Within ML-r2SCAN+rVV10, ScAuTe2 (Pna2_1) is found to have a cohesive energy with SOC of 3.95 eV/atom.